Compound & Space group & System & Method & Remark & Result \\
\hline
K$_2$Li$_{12}$Te$_7$ & R3c & - & ML-r2SCAN+rVV10 & - & hole effective mass 0.95 m_e \\
amorphous Ge51Te29Se20 & - & - & ML-r2SCAN+rVV10 & a learned potential made the glass & ΔE$_{form}$ 0.00 eV per atom \\
Co2Si2O7 & C2/m & (110) surface, from the bulk band edges & ML-hybrid DFT (HSE06) & - & ionization energy 8.39 eV \\
TiNb$_2$Ge$_2$ & P4/mbm & - & ML-DFT (PBEsol) & - & intrinsic resistivity at 300 K 39.7 μΩ-cm \\
Y2MnSi2Se8 & Cc & - & ML-GW (G0W0@HSE06) & - & predicted VBM–CBM gap 3.19 eV \\
a-SiO$_2$/(Y,Yb)O$_x$/a-HfO$_2$ (Y:Yb = 75:25 in the interlayer) & - & - & ML-DFT (r2SCAN) & a learned potential made the glass; this method failed a lab check; the HfO2 is largely crystalline & threshold-voltage change (ΔV$_{TH}$) -0.365 V \\
PbGd$_2$Se$_4$ & I$\bar{4}$2d & - & ML-r2SCAN+rVV10 & - & static k value 45.5 \\
GaSb$_{0.5}$As$_{0.5}$–Al$_{0.625}$Ga$_{0.375}$As$_{0.5}$Sb$_{0.5}$ heterointerface grown on InP(001) & - & - & ML-HSE06 + spin-orbit coupling & this method failed a lab check & CBM of the second layer relative to the first layer 0.53 eV \\
Li$_3$Sc(BO$_3$)$_2$ & P2$_1$/c & - & ML-r2SCANh & - & predicted VBM–CBM gap 6.14 eV \\
amorphous Si66Sc26Y8 oxide & - & - & an ML model of a learned potential & - & mass density 2.77 g/cm3 \\
amorphous Zr47P18Se29Si6 & - & - & ML-r2SCAN+rVV10 & a learned potential made the glass & ΔE$_{form}$ -1.18 eV per atom \\
Ru$_2$MgGe(311) surface & Fm$\bar{3}$m & - & ML-DFT (r2SCAN) & - & surface energy 1.88 J/m2 \\
a-Se$_{74}$Ge$_{13}$Si$_{13}$ & - & - & ML-r2SCAN+rVV10 & a learned potential made the glass & tensile modulus 12.2 GPa \\
a-WO$_3$-Nb$_2$O$_5$-HfO$_2$ (molar ratio 50.9:24.2:24.8) & - & - & ML-r2SCAN+rVV10 & a learned potential made the glass & tensile modulus 49.8 GPa \\
monolayer Sb$_2$Te$_3$/Mo(100) interface & - & - & ML-r2SCAN+rVV10 with HSE06 band edges & this method failed a lab check & barrier height Φ$_{Bn}$ -0.17 eV \\
NaNb$_8$O$_{14}$(010) surface & Pbam & - & ML-DFT (r2SCAN) & - & work function φ 5.03 eV \\